Machine-learning estimates, not calculations

| Formula | Method | Work of separation (WoS) [J/m²] |
|---|---|---|
| P63/mmc Nd(0001) on Pm-3m LaPd3(111) | ML-predicted r2SCAN+rVV10 | 2.45 |